Output of a DFT surrogate for real and hypothetical materials (not simulated directly)

With ML-r²SCAN+rVV10, we obtain for a (001)-oriented tetragonal Ca$_{2}$AgGaTe$_{4}$ surface (I$\bar{4}$2m) an ionisation energy of 5.80 eV.

Calculations on a (10$\bar{1}$1)-oriented rhombohedral CsBS$_{2}$ surface (R$\bar{3}$c) with ML-r²SCAN yield an ionisation energy of 5.02 eV.

With ML-r²SCAN, we obtain for the (010) surface of Sr2GaRuO6 (C2/m) an ionisation energy of 5.34 eV.

With ML-r²SCAN+rVV10, we obtain for a (001)-oriented monoclinic CsW$_{2}$O$_{6}$La surface (C2) an ionisation energy of 1.45 eV.

With ML-r²SCAN, we obtain for a (100)-oriented orthorhombic SrHfSb$_{2}$O$_{8}$ surface (Cmmm) an ionisation energy of 7.06 eV.

With ML-r²SCAN+rVV10, we obtain for a (001)-oriented tetragonal CdY$_{2}$Se$_{4}$ surface (P$\bar{4}$2m) an ionisation energy of 6.02 eV.

Calculations on the (100) surface of LiUPO6 (P21/c) with ML-r²SCAN yield an ionisation energy of 7.41 eV.

With ML-r²SCAN, we obtain for a (001)-oriented monoclinic Ba$_{2}$TiTe$_{4}$ surface (P2$_{1}$/m) an ionisation energy of 4.23 eV.

Calculations on a (001)-oriented surface of KCdGeAs2 (P-1) with ML-r²SCAN+rVV10 yield an ionisation energy of 2.78 eV.

Calculations on a (20$\bar{1}$)-oriented monoclinic Al$_{3}$O$_{4}$ surface (C2/m) with ML-r²SCAN yield an ionisation energy of 6.10 eV.

Calculations on a (110)-oriented orthorhombic As$_{2}$TeS$_{2}$ surface (Pnn2) with ML-r²SCAN+rVV10 yield an ionisation energy of 5.49 eV.

Calculations on a (111)-oriented orthorhombic KBeP$_{3}$O$_{9}$ surface (Amm2) with ML-r²SCAN yield an ionisation energy of 6.79 eV.

With ML-r²SCAN, we obtain for the (010) surface of LiNbWO6 (Pbcn) an ionisation energy of 8.06 eV.

With ML-r²SCAN+rVV10, we obtain for a (100)-oriented triclinic HfTe$_{2}$I$_{2}$ surface (P$\bar{1}$) an ionisation energy of 5.36 eV.

With ML-r²SCAN+rVV10, we obtain for a (212)-oriented triclinic MgC$_{20}$N$_{2}$F$_{28}$ surface (P$\bar{1}$) an ionisation energy of 6.62 eV.

Calculations on a (100)-oriented orthorhombic GaSbSeS$_{2}$ surface (Cmc2$_{1}$) with ML-r²SCAN+rVV10 yield an ionisation energy of 5.95 eV.

With ML-r²SCAN, we obtain for a (110)-oriented orthorhombic CaBe$_{3}$O$_{4}$ surface (Ama2) an ionisation energy of 5.65 eV.

With ML-r²SCAN, we obtain for the (20-1) surface of Zn2Ge3O8 (Cc) an ionisation energy of 7.28 eV.

Calculations on a (001)-oriented monoclinic C$_{9}$H$_{6}$CrO$_{3}$ surface (P2$_{1}$/m) with ML-r²SCAN yield an ionisation energy of 5.14 eV.

Calculations on a (100)-oriented monoclinic Ba$_{7}$Ge$_{4}$Te$_{5}$ surface (Pm) with ML-r²SCAN+rVV10 yield an ionisation energy of 3.82 eV.

Calculations on a (100)-oriented orthorhombic CsLu$_{2}$Cu$_{3}$Se$_{5}$ surface (Cmcm) with ML-r²SCAN yield an ionisation energy of 4.05 eV.

Calculations on a (001)-oriented orthorhombic Y$_{2}$ZrO$_{5}$ surface (Pnma) with ML-r²SCAN yield an ionisation energy of 6.58 eV.

Calculations on a (100)-oriented orthorhombic Zn$_{2}$LuO$_{2}$N surface (Cmc2$_{1}$) with ML-r²SCAN yield an ionisation energy of 5.37 eV.

Calculations on a (10$\bar{1}$0)-oriented hexagonal ordered In$_{1.5}$Ga$_{1.5}$Se$_{2}$S$_{2}$ surface (P6$_{3}$mc) with ML-r²SCAN+rVV10 yield an ionisation energy of 5.68 eV.

Calculations on the (100) surface of C36H42Cr (C2) with ML-r²SCAN+rVV10 yield an ionisation energy of 3.63 eV.

Calculations on a (110)-oriented monoclinic Sc$_{2}$Si$_{2}$O$_{7}$ surface (C2/m) with ML-r²SCAN yield an ionisation energy of 7.55 eV.

With ML-r²SCAN+rVV10, we obtain for the (001) surface of Sr3Zr2O7 (I4/mmm) an ionisation energy of 4.52 eV.

Calculations on a (100)-oriented surface of BaTaF7 (Pa-3) with ML-r²SCAN yield an ionisation energy of 9.57 eV.

Calculations on the (212) surface of BiCa2O2(AsO4) (Pnma) with ML-r²SCAN yield an ionisation energy of 5.38 eV.

With ML-r²SCAN, we obtain for a (01$\bar{1}$2)-oriented rhombohedral K$_{2}$Y$_{3}$BO$_{4}$N$_{2}$ surface (R$\bar{3}$m) an ionisation energy of 3.23 eV.

With ML-r²SCAN, we obtain for a (11$\bar{2}$0)-oriented rhombohedral Ba$_{6}$Y$_{2}$W$_{3}$O$_{18}$ surface (R$\bar{3}$m) an ionisation energy of 4.81 eV.

With ML-r²SCAN+rVV10, we obtain for the (010) surface of Mg2SnSiP4 (Pc) an ionisation energy of 5.58 eV.